Estimated by a model fitted to DFT

- Fm-3m Rh(111) on P4/nmm LaSF(001): ML-r²SCAN+rVV10 (remark: this method failed a lab check: work of separation) W_sep 2.06 J/m^2
- Im-3m K(100) on I-43d Y2C3(100): ML-r²SCAN+rVV10 W_sep 0.83 J/m^2
- In(110)/MgSiN2(100) interface: ML-r²SCAN+rVV10 (remark: this method failed a lab check: work of separation) W_sep 1.14 J/m^2
- Fm-3m Al(110) on R-3m RbLaS2(10-11): ML-r²SCAN+rVV10 (remark: this method failed a lab check: work of separation) W_sep 0.49 J/m^2
- Pt2B(0001)/Ba3SiO5(110) interface: ML-r²SCAN+rVV10 (remark: this method failed a lab check: work of separation) W_sep 1.4 J/m^2
- Ra(110)/Mg3Nb6O11(11-20) interface: ML-r²SCAN+rVV10 (remark: this method failed a lab check: work of separation) W_sep 1.54 J/m^2
- Dy(0001)/TaTe2(20-1) interface: ML-r²SCAN+rVV10 W_sep 1.98 J/m^2
- Ga2Te5(100)/MnTe(10-10) interface: ML-r²SCAN+rVV10 W_sep 0.51 J/m^2
- Fd-3m ScNi2(100) on P4132 Ta3Al2C(110): ML-r²SCAN+rVV10 W_sep 4.31 J/m^2
- SmRh(110)/ZrCoBi(110) interface: ML-r²SCAN+rVV10 (remark: this method failed a lab check: work of separation) W_sep 2.72 J/m^2
- ThN(111)/4H SiC(0001)A interface: ML-r²SCAN+rVV10 (remark: this method failed a lab check: work of separation) W_sep 4.45 J/m^2
- Bi(01-12)/RbPrSe2(10-14) interface: ML-r²SCAN+rVV10 (remark: this method failed a lab check: work of separation) W_sep 0.48 J/m^2
- Pm-3m TiRu(100) on P63/mmc Mg(0001): ML-r²SCAN+rVV10 W_sep 3.35 J/m^2
- FeSn(0001)/TmTl(111) interface: ML-r²SCAN+rVV10 W_sep 2.7 J/m^2
- Y(0001)/FeSi-type CoSi(001) stack: ML-r²SCAN+rVV10 (remark: this method has passed no lab check, and failed one on pairs that react) W_sep 3.72 J/m^2
- PdHg(110)/Co2MnGe(110) interface: ML-r²SCAN+rVV10 W_sep 2.61 J/m^2
- C2/m Ga4GeO8(001) on R-3c AlF3(01-12): ML-r²SCAN+rVV10 W_sep 0.87 J/m^2
- Ta4N5(100)/Cr3Si(100) interface: ML-r²SCAN+rVV10 W_sep 3.35 J/m^2
- CuAu(001)/HfH2(101) interface: ML-r²SCAN+rVV10 W_sep 2.92 J/m^2
- Sr3SiO(100)/Sc4C3(110) interface: ML-r²SCAN+rVV10 W_sep 1.56 J/m^2
- R3m KNO3(11-20) on Pnnm RuAs2(010): ML-r²SCAN+rVV10 W_sep 0.65 J/m^2
- HfRu(100)/TiTe2(0001) interface: ML-r²SCAN+rVV10 W_sep 2.26 J/m^2
- AlTi4N3(0001)/BaZnO2(0001) interface: ML-r²SCAN+rVV10 (remark: this method failed a lab check: work of separation) W_sep 1.8 J/m^2
- P63/mcm Zr5Si3(10-10) on Pm-3m ScPt(110): ML-r²SCAN+rVV10 W_sep 3.26 J/m^2